Estimated by a model fitted to DFT

formula  functional  remark  ideal work of separation [J/m2]
bcc W(111)/Pd13Te3(111)  surrogate r2SCAN+rVV10  -  5.1
Im-3m Nb(110) on P21/c La2Si2O7(001)  surrogate r2SCAN+rVV10  this method failed a lab check: work of separation  1.4
Ti3Se4(10-10)/CoAl(111)  surrogate r2SCAN+rVV10  -  2.7
WN(0001)/CdBr2(0001) [4H polytype]  surrogate r2SCAN+rVV10  this method failed a lab check: work of separation  0.4
Fm-3m Li2O(111) on I41/amd NbBO4(100)  surrogate r2SCAN+rVV10  -  1.3
YH2(110)/CaTiO3(100)  surrogate r2SCAN+rVV10  this method failed a lab check: work of separation  1.9
ZnO(10-10)/CdCl2(0001)  surrogate r2SCAN+rVV10  -  0.3
F-43m AlSb(100) on Fm-3m CsF(100)  surrogate r2SCAN+rVV10  -  0.8
CuTe(001)/BeSe(110)  surrogate r2SCAN+rVV10  this method failed a lab check: work of separation  0.2
Cu3Al(001)/YbHg(100)  surrogate r2SCAN+rVV10  -  2.5
Pbcn CaNb2O6(100) on R-3 NiTiO3(0001)  surrogate r2SCAN+rVV10  -  1.6
LaRhO3(001)/HgF2(110)  surrogate r2SCAN+rVV10  -  2.6
TiIr3(100)/TmMg(100)  surrogate r2SCAN+rVV10  -  4.7
film of Ag(111) on SnO2-terminated BaSnO3(001)  surrogate r2SCAN+rVV10  this method failed a lab check: a work of adhesion's change between two substrates  1.2
Pmmn Cu3Al(100) on R3m Ga3PO7(11-20)  surrogate r2SCAN+rVV10  this method failed a lab check: work of separation  2.2
P42/mnm TiO2(110) on R-3m CuInO2(01-12)  surrogate r2SCAN+rVV10  -  0.6